Neural-network predictions for possibly hypothetical materials (not first-principles results)

[ML-r2SCAN with HSE06 band edges] VPd2/BeTe(001) Schottky contact (remark: this method failed a lab check): Schottky barrier to the conduction band = 2.03 eV